Al4Ca2CuNi3 (P-4m2, tetragonal) by ML-DFT (r2SCAN) → average acoustic velocity 2.62 km/s
Ga24Mg8PdPt (P-6m2, hexagonal) by ML-DFT (r2SCAN) → ΔEf with SOC -0.10 eV/atom
HfKSb2Se6 (P2_1/c, monoclinic) by ML-r2SCAN+rVV10 → estimated smallest direct gap including spin–orbit coupling (SOC) 1.11 eV
Ga2SSe2 (I4_1md, tetragonal) by ML-DFT (r2SCAN) → Young's modulus of elasticity 43.4 GPa